{"compound": "tetragonal sodium cadmium vanadium oxide Na₂CdV₂O₇", "space_group": "P-42₁m", "method": "ML-r2SCAN meta-GGA", "density-of-states mass md* for holes [mₑ]": 9.0}